Rough figures, taken from calculations and perturbed at random

Compound & Space group & System & Theory & Pairing energy for neutral defects (positive if bound) [eV] \\
\hline
HfO2 & Pca21 & Zr on Hf's site next to interstitial O & approximate HSE06 & 0.03 \\